Na$_{2}$YPuO$_{6}$ [R3]
functional: ML-r²SCAN+U and HSE06
static dielectric constant κ: 14